compound, symmetry, theory, estimated VBM–CBM gap [eV]
NaMgCa2GaO5, P21, ML-r²SCAN, 3.8